Machine-learning estimates, not calculations

Pnma hafnium monosilicide (001)/R-3m calcium cyanamide (01-12); ML-estimated r2SCAN+rVV10 (remark: this method failed a lab check: work of separation); separation work: 1.2 J m-2
Im-3m tantalum(110)/F-43m zinc sulfide (110); ML-estimated r2SCAN+rVV10 (remark: this method failed a lab check: work of separation); separation work: 2.6 J m-2
Fm-3m platinum(110)/R-3 calcium hexafluoroplatinate (01-12); ML-estimated r2SCAN+rVV10 (remark: this method failed a lab check: work of separation); separation work: 0.8 J m-2
Fd-3m LuRh2(110)/Pm-3m Sc3InN(100); ML-estimated r2SCAN+rVV10; separation work: 3.7 J m-2
I4/mcm dimolybdenum boride (001)/P-3m1 magnesium bromide (0001); ML-estimated r2SCAN+rVV10 (remark: this method failed a lab check: work of separation); separation work: 0.3 J m-2
Fm-3m Au(111) on Fd-3m NdMg2(111); ML-estimated r2SCAN+rVV10; separation work: 2.8 J m-2
Fd-3m C(100) on Fm-3m CaO(100); ML-estimated r2SCAN+rVV10; separation work: 0.8 J m-2
Pmmn Ag3Sn(001)/P-3m1 dititanium oxide (10-10); ML-estimated r2SCAN+rVV10; separation work: 3.5 J m-2
platinum(001)/Mo-ended trimolybdenum silicide (001) stack; ML-estimated r2SCAN+rVV10 (remark: this method has passed no lab check, and failed one on pairs that react); ideal work of separation (W_sep): 5.1 J m-2
titanium(0001)/calcium tungstate (112) stack; ML-estimated r2SCAN+rVV10 (remark: this method failed a lab check: a work of adhesion's change between two substrates); ideal work of separation (W_sep): 2.3 J m-2
C2/c zirconium molybdate (20-1)/R-3m NaTmS2(0001); ML-estimated r2SCAN+rVV10; separation work: 0.6 J m-2
P6_3/mmc zinc(0001)/P4/mmm CoPt(001); ML-estimated r2SCAN+rVV10; separation work: 3.8 J m-2
P6/mmm zirconium diboride (10-11)/I4/m Zr5Te4(110); ML-estimated r2SCAN+rVV10; separation work: 1.6 J m-2
Pm-3n niobium-tin(111)/P-3m1 Sb2Te(0001); ML-estimated r2SCAN+rVV10; separation work: 2.3 J m-2
I4_1/amd yttrium disilicide (001)/R-3m calcium cyanamide (01-12); ML-estimated r2SCAN+rVV10 (remark: this method failed a lab check: work of separation); separation work: 0.6 J m-2
R-3m Bi4Se3(0001)/P-6m2 molybdenum phosphide (10-11); ML-estimated r2SCAN+rVV10; separation work: 1.2 J m-2
Pm-3m Ti3AlC(110) on R-3m KLaTe2(01-12); ML-estimated r2SCAN+rVV10 (remark: this method failed a lab check: work of separation); separation work: 1.5 J m-2
Pm-3m TbMg(100) on Fd-3m YPt2(100); ML-estimated r2SCAN+rVV10; separation work: 3.6 J m-2
P-6m2 molybdenum phosphide (10-10)/Fm-3m magnesium oxide (100); ML-estimated r2SCAN+rVV10 (remark: this method failed a lab check: work of separation); separation work: 0.6 J m-2
P-3m1 SiTe2(0001) on Fddd TiSi2(001); ML-estimated r2SCAN+rVV10; separation work: 1.2 J m-2
P63/mmc Be(10-10) on P63/mmc Zr2InN(0001); ML-estimated r2SCAN+rVV10; separation work: 4 J m-2
Pm-3m ScPt3(100)/Fd-3m HfMo2(100); ML-estimated r2SCAN+rVV10; separation work: 5.1 J m-2
Fm-3m copper(100)/Pbcn rhodium(III) oxide (100); ML-estimated r2SCAN+rVV10 (remark: this method failed a lab check: work of separation); separation work: 2.5 J m-2
Pm-3n trichromium silicide (111)/Pnma titanium monosilicide (001); ML-estimated r2SCAN+rVV10; separation work: 4.5 J m-2
P6_3/mmc nickel antimonide (10-10)/Im-3m tungsten(110); ML-estimated r2SCAN+rVV10; separation work: 2.7 J m-2
P6_422 tantalum disilicide (0001)/P-4m2 AlGaAs2(001) [zincblende (100)]; ML-estimated r2SCAN+rVV10 (remark: this method failed a lab check: work of separation); separation work: 1.8 J m-2
P4/mcc tantalum tetratelluride (110)/P4/mbm Hf3Si2(100); ML-estimated r2SCAN+rVV10; separation work: 2.1 J m-2
Pnnm CuSe2(101) on I-4 ZnAl2Te4(100); ML-estimated r2SCAN+rVV10 (remark: this method failed a lab check: work of separation); separation work: 0.2 J m-2
I4/mmm Na2HgO2(001)/P4/mmm potassium tetrachloroplatinate (001); ML-estimated r2SCAN+rVV10; separation work: 0.3 J m-2
P-31c Ti6O(0001)/F-43m aluminum antimonide (100); ML-estimated r2SCAN+rVV10 (remark: this method failed a lab check: work of separation); separation work: 2.8 J m-2
Cmcm BaPd(010)/Pnma dicalcium germanide (100); ML-estimated r2SCAN+rVV10 (remark: this method failed a lab check: work of separation); separation work: 1.1 J m-2
I41/amd BaCu2O2(112) on Pmc21 AlGaN2(010) [wurtzite (10-10)]; ML-estimated r2SCAN+rVV10; separation work: 1.6 J m-2